Neither calculated nor measured, every value below is a machine-learned model's estimate of what the named method would find. Some random noise has been added.

Going by ML-r2SCAN+rVV10, the relaxed work of separation for the NiAl(110)/ReB2(10-10) (rhenium diboride structure) stack with 3.5e14 atoms/cm² of C between the layers (remark: this method has passed no lab check, and failed one on pairs that react) should be 3.6 J/m2.
Using ML-r2SCAN, we find that the separation energy per unit area (after relaxation, impurity kept on the side that minimizes the energy) for an overlayer of Cr(110) on Sn-ended Zr2SnC(0001) (211 MAX structure) with Mn at a dose of 9.2e14 cm^-2 at the buried interface (remark: not checked against measurements) is 3.17 J/m2.
Entry for the interface between Ga(010) and Sr-ended SrVO3(001) (cubic perovskite structure) containing an amount of Cl equivalent to 1/4 ML (remark: this method has passed no lab check, and failed one on pairs that react): ML-r2SCAN+rVV10 relaxed separation work (lower of the values for leaving the impurity on the film or on the substrate) = about 0.43 J/m².
Within the ML-r2SCAN approximation, the separation energy per unit area (after relaxation, impurity kept on the side that minimizes the energy) for the Co(0001)/Al-ended LiAlO2(101) (γ-LiAlO2 structure) stack with 4.8e14 Ti atoms per square centimetre between the layers (remark: not checked against measurements) takes the value 2.1 J/m2.
System: RuAl(110) bonded to rock salt-type VC(001) with Mg at a coverage of 1/3 ML in between (remark: this method has passed no lab check, and failed one on pairs that react); functional: ML-r2SCAN+rVV10; relaxed work of separation (cost per unit area of detaching the film, with the impurity on the more favourable face): 1.69 J/m².
Modelling a film of CuZn(110) on CuAl2-type Ni2B(101) with H at 0.44 monolayer coverage at the interface (remark: not checked against measurements) with ML-r2SCAN, one finds that the work of separation is about 2.37 J/m².
For Bi(0001) on calcium hexaboride-type LaB6(111) with 1.57 ML of O trapped beneath the film (remark: not checked against measurements), we find the ML-r2SCAN relaxed separation work (lower of the values for leaving the impurity on the film or on the substrate) to be about 0.3 J/m2.
At the ML-r2SCAN+rVV10 level, the relaxed separation work for Pd(001) deposited over S at a coverage of 0.94 ML on HfO2(210) (polar orthorhombic hafnia structure) (remark: this method failed a lab check: a work of adhesion's change between two substrates) is 0.78 J/m².
The entry for Al(001) on rock salt-type LiF(001) with a sheet density of 1.4e15 F atoms per cm² trapped beneath the film (remark: this method failed a lab check: a work of adhesion's change between two substrates) records the ML-r2SCAN+rVV10 relaxed film-substrate work of separation as about 0.4 J/m².
Based on ML-r2SCAN, the film-substrate work of separation (including relaxation, with the impurity remaining on the surface where it is more stable) for the interface between CuAu(101) and ζ-Fe2N-type V2C(110) containing N at 0.59 monolayer coverage (remark: not checked against measurements) is estimated at about 1.2 J/m2.
The value we adopt for the ML-r2SCAN+rVV10 work of adhesion (energy per area to part the interface into relaxed surfaces, leaving the impurity where the energy is lower) of W(110) in contact with ζ-Fe2N-type V2C(111) across an interface containing 5.6 atoms of S per square nanometre (remark: this method has passed no lab check, and failed one on pairs that react) is 2.46 J/m2.
Q: What is the ML-r2SCAN+rVV10 relaxed work of separation for Li(110) on B-ended aluminium diboride-type TiB2(0001) with 2.5e14 S atoms per square centimetre between them (remark: this method has passed no lab check, and failed one on pairs that react)? A: 4.42 J/m2.
